Estimates, from a fitted model

Columns: ML-estimated Debye temperature θ_D [K]; ML-estimated average atomic volume [Å³/atom]; ML-estimated total thermal conductivity [W/(m K)]; ML-estimated enthalpy of formation from the elements [eV/atom]
Pd0.17Rh0.83, 443, 13.93, 116, 0.01
Nb0.9Ti0.1, 262, 18.02, 22.7, -0.04
ZrAg5Au, 228, 17.56, 25.1, -0.16
V2Ni17 [R-3m], 460, 11.05, 33.9, -0.10
PWB4, 734, 9.21, 46.0, -0.36
LaAl2Sn2, 257, 26.0, 28.7, -0.49
RuFeSb, 312, 16.42, 11.0, -0.09
Ti0.86Fe0.14, 388, 16.33, 11.7, -0.06
CMnNi3, 348, 10.52, 12.9, -0.04
SrAl0.81Ga0.19Ge, 275, 25.1, 10.8, -0.55
YInTe2, 181, 32.4, 0.97, -1.09
Ca2Mn2CuAs2O2, 281, 15.88, 2.37, -1.55
BaPm3Bi2Pt, 167, 31.0, 0.89, -1.11
GaCuPd2, 341, 13.70, 64, -0.52
CdC2Au2 [P-3m1], 208, 15.91, 16.2, 0.50
ZnNi3P, 331, 11.72, 15.7, -0.46